Surrogate-model predictions

Q: What does ML-predicted DFT-HSE06 give for Na substituting for In paired with F at an interstitial site (Na_In–F_i) in c-In2O3?
A: The pairing energy for Fermi level at the host's own trapped hole's level (positive means attraction) is 1.03 eV.

Task: estimate the ML-estimated DFT-HSE06 result for Se substituting for As paired with Ti substituting for Ga (Se_As–Ti_Ga) in zinc-blende AsGa (space group F-43m).
Answer: pairing energy for Se_As[1+] + Ti_Ga[0] + e⁻ ⇌ (Se_As-Ti_Ga)[0] (positive means attraction) 0.18 eV